Rough figures, taken from calculations and perturbed at random.

The unrelaxed work of separation that approximate r²SCAN assigns to largely disordered AlCu on top of ZrO2, with 4.5 O/nm² at the interface (remark: a learned potential made the glass) is about 3.64 J/m^2.
According to approximate HSE06 + SOC, the electron barrier from In0.1875Al0.8125As into AlP for the interface of InxAl1−xAs (x = 0.1875) with AlP on a (001) GaAs substrate equals about -0.6 eV.
Within the approximate HSE06 approximation, the solute segregation energy ΔE_seg referenced to a bulk-like site in Si for substitutional Se on Ge or Si sites at the Ge/Si(110) interface (1.59×10¹⁴ per cm²) takes the value -0.1 eV.
The approximate HSE06 functional places the migration energy barrier along the [0 1 0] direction for Cl diffusing interstitially in β-Ga2O3 (C2/m, q = +1) at 0.40 eV.
For F-43m InSb(110) on R-3m RbTbSe2(10-14), the interfacial work of separation at the approximate r2SCAN+rVV10 level of theory is 0.16 J/m^2.
The approximate HSE06 + SOC value of the electron barrier from CdS0.5625Te0.4375 into Al0.375Ga0.625Sb for the interface of CdS1−xTex (x = 0.4375) with AlxGa1−xSb (x = 0.375) on a (110) GaSb substrate (remark: this method failed a lab check: barrier for electrons) is about 0.81 eV.
Question: For Sn replacing Al or Ga at the interface of Al0.5Ga0.5As grown on GaAs(001) (1.56×10¹⁴ per cm²), what is the segregation energy E_seg from the GaAs interior in approximate HSE06? Answer: 0.0 eV.
Our approximate HSE06 estimate of the (-1/0) CTL below the CBM for a defect pair of an Y substitutional on Ca and an Y substitutional on Ca in fluorite CaF2 (remark: the host may rearrange around Y_Ca–Y_Ca(0); the host may rearrange around Y_Ca–Y_Ca(-1)) is about 1.41 eV.
Our approximate r²SCAN estimate of the migration energy barrier E_mig (for transport at least along [1 0 0]) for In diffusing interstitially in zinc-blende BAs (F-43m, q = +1) (remark: In r2SCAN another form that isn't compact lies up to 0.4 eV below the one that the barrier counts from) is 2.61 eV.
The approximate r²SCAN data give the 3D migration barrier for Ag diffusing interstitially in rock-salt MgO (Fm-3m, q = +1) as 0.09 eV.
With exchange and correlation described by approximate r2SCAN (VASP, relaxed), the segregation energy E_seg from the bulk for sample 3 of silicon contacted by amorphous Ti0.33Si0.67 with the Si atom at site 2 of plane 1 (adjacent to 1 Ti and 4 Si) replaced by B is -0.24 eV.
[approximate HSE06] The pair binding energy for neutral defects (isolated defects minus complex) for a defect pair of a Ga vacancy defect and a Be substitutional on Ga in alpha-GaN (remark: Be_Ga–v_Ga(0) can rearrange into a lower defect; Be_Ga–v_Ga can rearrange into a lower defect) is 1.7 eV.
In this work, the hole barrier from InAs into LaOF for a cubic InAs (100)/tetragonal LaOF (100) stack at the approximate r2SCAN+rVV10 with HSE06 band edges level is about 2.85 eV.
For reference, the approximate r2SCAN+rVV10 interfacial work of separation for In(101) on TaN-ended TaN(0001) (ε-TaN structure) is 1.34 J/m^2.
For a monoclinic ZnV2O6 (001)/trigonal SiO2 (01-11) stack, the hole barrier from ZnV2O6 into SiO2 at the approximate r2SCAN+rVV10 with HSE06 band edges level of theory is 1.19 eV.
